# ML estimates for known or invented materials

We ran ML-HSE06 with spin–orbit coupling on the Ga0.4375In0.5625As/In0.375Al0.5625Ga0.0625As heterojunction on InP(001) (remark: this method failed a lab check) and found that its electron barrier from the first layer into the second layer is 0.62 eV.
When the Ga0.375Al0.625As/Zn0.6875Cd0.3125S0.125Se0.625Te0.25 heterojunction on In0.25Ga0.75P(001) is calculated with ML-HSE06 with spin–orbit coupling (remark: this method failed a lab check), the electron barrier from the first layer into the second layer is -0.35 eV.
We ran ML-HSE06 with spin–orbit coupling on the Ga0.625In0.375P/In0.375Al0.625As0.1875P0.8125 heterojunction on GaAs(001) (remark: this method failed a lab check) and found that its electron barrier from the first layer into the second layer is -0.10 eV.
We ran ML-HSE06 with spin–orbit coupling on In0.75Ga0.25As/AlAs on InP(001) (remark: this method failed a lab check) and found that its electron barrier from the first layer into the second layer is 0.74 eV.
When the Ge0.59375Si0.40625/Si0.34375Ge0.5625Sn0.09375 heterojunction on GaAs(001) is calculated with ML-HSE06 with spin–orbit coupling (remark: this method failed a lab check), the electron barrier from the first layer into the second layer is 0.15 eV.
When In0.3125Ga0.6875As0.6875P0.3125/In0.4375Al0.5625As on InP(001) is calculated with ML-HSE06 with spin–orbit coupling (remark: this method failed a lab check), the electron barrier from the first layer into the second layer is 0.41 eV.
We ran ML-HSE06 with spin–orbit coupling on the Al0.3125In0.6875As/Ge heterojunction on InP(110) (remark: this method failed a lab check) and found that its electron barrier from the first layer into the second layer is -0.33 eV.
We ran ML-HSE06 with spin–orbit coupling on the In0.5Al0.0625Ga0.4375As/Cd0.8125Mg0.1875S0.5625Se0.4375 heterojunction on InP(110) (remark: this method failed a lab check) and found that its electron barrier from the first layer into the second layer is 0.11 eV.